Machine-learning estimates, not calculations

ML-estimated HSE06 predicts that a nearest-neighbor pair of a C interstitial and Si in place of one In atom in cubic InP [F-43m] (remark: shallow levels aren't counted) has a distance of the +1/0 level below the conduction band of 0.47 eV.
estimated HSE06 gives Re_C + V_C complex [-1] in 4H-SiC a migration enthalpy of 4.31 eV.
ML-predicted HSE06 gives C occupying one Ca site in the first coordination shell of Re on the Ca sublattice in fluorite CaF2 a binding energy of the neutral pair of 2.13 eV.
estimated HSE06 gives Mn on Ga's site next to interstitial Cl in wurtzite GaN a E_B (neutral) of 2.13 eV.
ML-estimated HSE06 gives the Y-on-Al substitution immediately neighbouring Zr occupying one Al site in α-Al2O3 [R-3c] a charge-neutral pair binding energy of 0.36 eV.
ML-estimated HSE06 predicts that Zr replacing a Hf atom beside Si at an O site in monoclinic HfO2 [P21/c] (remark: shallow levels aren't counted) has a +6/+4 charge-state transition energy above the VBM of 2.04 eV.
ML-HSE06 predicts that the Li_Al substitutional defect immediately neighbouring Cl at a site normally held by N in wurtzite AlN has a binding energy of the 0 complex of 3.23 eV.
surrogate HSE06 gives a nearest-neighbor pair of Zn replacing a Cd atom and Ti on the Cd site in cubic CdTe (remark: shallow levels aren't counted) a position of the +2/+1 level above the VBM of 0.82 eV.